# Output of a DFT surrogate for possibly hypothetical materials

Within ML-r²SCAN+rVV10 with HSE06 band edges, interstitial H in Pd₃P₂S₈ (No. 164) (remark: further charges may be stable) is found to have a (0/+1) donor level above the valence band of 1.84 eV.
Within ML-r²SCAN, Pt5Ga3 on Ga2AsSb(001) is found to have an interface energy E_int of 0.38 J m-2.
Within ML-r²SCAN+rVV10, amorphous Cu62La32Sr6 oxide (remark: a learned potential made the glass) is found to have an E-modulus of 71 GPa.
Within ML-r²SCAN, zinc in aluminum at 900 K is found to have a Gibbs free energy of grain boundary segregation of -0.16 eV.
Within ML-r²SCAN+rVV10 with HSE06 band edges, I-42d CuInS2(110) on P42/mnm MgF2(100) is found to have a ΔEv (CuInS₂ relative to MgF₂) of 5.87 eV.
Zr23PtIn72 (P-6m2) was studied in ML-r²SCAN, where its formation energy per atom equals -0.30 eV per atom.
K0.5Na0.5TaO3/SrZrO3 on LaAl0.5Sc0.5O3(001) was studied in an ML model of a dielectric-dependent hybrid + SOC (remark: this method failed a lab check), where its ΔEc (SrZrO₃ relative to K₀.₅Na₀.₅TaO₃) equals 1.72 eV.
a PtCoO₂/GaN(0001) Schottky junction was studied in ML-r²SCAN with HSE06 band edges (remark: this method failed a lab check), where its n-type Schottky barrier height equals 0.61 eV.